ML estimates for materials that may not exist (not calculations).

monoclinic CrRuB₈ (C2)
functional: ML-r²SCAN
modulus of elasticity in shear: 226 GPa

orthorhombic KMgSF (Ccce)
functional: ML-r²SCAN
predicted E_gap: 3.9 eV

rhombohedral AgAlO₂ (R3̄m), S dopant on an O site (S_{O})
functional: ML-DD-RSH-CAM
remark: further charges may be stable
(0/+1) charge transition level above the VBM: 0.6 eV

tetragonal V₇Os (I4/mmm), (110) face
functional: ML-r²SCAN
surface energy γ: 3.1 J/m^2

tetragonal Na₂InGaTe₄ (I4̄), (130) face
functional: ML-r²SCAN
surface energy γ: 0.3 J/m^2

monoclinic Pd₂Cu₂MoTe₅ (C2/m)
functional: ML-r2SCAN+rVV10
E_form: -0.2 eV per atom

Al₀.₁₈₇₅Ga₀.₈₁₂₅As₀.₀₆₂₅P₀.₉₃₇₅–AlP heterointerface, pseudomorphic on GaAs(001)
functional: ML-HSE06 + SOC
remark: this method failed a lab check
conduction band offset of AlP with respect to Al₀.₁₈₇₅Ga₀.₈₁₂₅As₀.₀₆₂₅P₀.₉₃₇₅: -0.3 eV

monoclinic Hf₈C₃N₂ (C2/m), (101) face
functional: ML-r²SCAN
electron work function: 3.4 eV

Sr6In8As7P4N (F-43m)
functional: ML-r2SCAN+rVV10
average linear thermal expansion coefficient at 300 K: 9 ×10⁻⁶ K⁻¹

a-Sm₀.₉Zn₀.₁O₁.₄₅ deposited on MoS₂ monolayer
functional: ML-r2SCAN with hybrid band edges
remark: a learned potential made the glass; this method failed a lab check; 4f levels left out
conduction band offset of Sm₀.₉Zn₀.₁O₁.₄₅ with respect to MoS₂: 3.1 eV

monoclinic In₂Si₂O₇ (P2₁/c), (011) face, from the bulk band edges
functional: ML-r²SCAN
ionisation energy: 7.8 eV

CuZn on O-terminated diamond(001)
functional: ML-r2SCAN with HSE06 band edges
remark: this method failed a lab check
electron injection barrier: 3.6 eV

Se-Zn-Te-Ti glass (13 at.% Zn, 6 at.% Te and 4 at.% Ti, balance Se)
functional: ML-r2SCAN+rVV10
remark: a learned potential made the glass
Young's modulus: 18 GPa

IrGa on O-terminated diamond(100)
functional: ML-r²SCAN
interface energy per unit area: -1.9 J/m^2

tetragonal CuAuAl₂Se₄ (I4̄), temperature: 300
functional: ML-r²SCAN
isotope-pure κph at T = 300 K, averaged over directions (BTE, r2SCAN): 0.7 W/(m K)

rhombohedral Mn₄Zn₉O₁₂F₂₀ (R3m)
functional: ML-r2SCAN+U
predicted E_gap: 0.2 eV

monoclinic Be₂Al₆O₁₁ (P2₁), (101) face, from the bulk band edges
functional: ML-HSE
ionisation energy: 8.4 eV

amorphous Al46As38Y16 oxide
functional: an ML model of a learned potential
volumetric mass density: 3.7 g/cm³

AlGaAs (31.25% Al)–AlP heterointerface, pseudomorphic on GaAs(001)
functional: ML-HSE06 + SOC
remark: this method failed a lab check
conduction band offset of AlP with respect to Al₀.₃₁₂₅Ga₀.₆₈₇₅As: -0.6 eV

Te-Se-Al-Ge glass (17 at.% Se, 12 at.% Al and 3 at.% Ge, balance Te)
functional: ML-r2SCAN+D3
remark: a learned potential made the glass
formation energy per atom (ΔEf): -0.1 eV per atom

glassy Mo-Zr-Y-Al (30 at.% Zr, 20 at.% Y and 13 at.% Al, balance Mo)
functional: ML-r²SCAN
remark: a learned potential made the glass
volumetric mass density: 6.6 g/cm³

Ga(010) on Mo2C(101) (ζ-Fe2N structure)
functional: ML-r2SCAN+rVV10
remark: this method failed a lab check
work of separation: 3.0 J/m^2

monoclinic CaY₂Te₄ (P2/m)
functional: ML-HSE
predicted E_gap: 1.2 eV

monoclinic Y₄Hg₃Bi₃P₆ (C2)
functional: ML-r²SCAN
remark: without LO-TO splitting
highest phonon wavenumber at q = 0 (without LO–TO splitting): 339 cm-1

orthorhombic LiPb₂MnO₆ (Ama2), at 300 kelvin
functional: ML-r²SCAN
lattice thermal conductivity without isotope scattering: 2.0 W/(m K)

tetragonal Ba₆Mn₄Fe₅F₃₀ (P4/mmm)
functional: ML-r2SCAN+U and HSE06
high-frequency relative permittivity: 2.4

monoclinic Bi₅Sb₁₅Se₃S (Cm)
functional: ML-r²SCAN
plasma frequency: 1.0 eV

tetragonal AgCo (P4/nmm)
functional: ML-r²SCAN
modulus of elasticity in shear: 45 GPa

amorphous Hf66Al17Ca17 oxide
functional: ML-r2SCAN with HSE06's shift
remark: a learned potential made the glass; this method failed a lab check
predicted Eg (Tauc): 5.6 eV

triclinic CrSi₂₃O₄₈ (P1)
functional: ML-r²SCAN
E_form: -3.0 eV per atom

tetragonal La₅ZnSe₄ (I4/m), (105) face
functional: ML-RPBE
RPBE adsorption energy of CH₃: 0.6 eV

tetragonal LiGa₃P₂S₂ (P4̄m2), (001) face
functional: ML-r²SCAN
ionisation energy: 4.1 eV